{"formula": "BaZrIn4", "sg": "P6/mmm", "xc": "ML-r2SCAN meta-GGA", "incompressibility K [GPa]": 48}
{"formula": "FeCN2", "sg": "P21", "xc": "ML-r²SCAN and HSE06", "lattice contribution to the static dielectric constant": 5.2}
{"formula": "W4ZrC5", "sg": "P63/mmc", "xc": "ML-r2SCAN meta-GGA", "cohesive energy of the solid [eV per atom]": 7.86}
{"formula": "interface of CdxMg1−xS (x = 0.3125) with GaAs1−xPx (x = 0.1875) (substrate: Zn0.125Mg0.875S(110))", "xc": "ML-HSE06 with spin–orbit coupling", "estimated bandgap of GaAs0.8125P0.1875 [eV]": 1.48}